Values estimated by a neural network (not simulated directly):

ML-r2SCAN+rVV10 run on 48.1Y2O3-44.4HfO2-7.4ZrO2 glass (mol%) (remark: a learned potential made the glass) finished: per-atom formation energy = -3.77 eV atom⁻¹
ML-HSE run on CaSb3O(PO4)3 [Pccm] finished: high-frequency dielectric constant = 3.20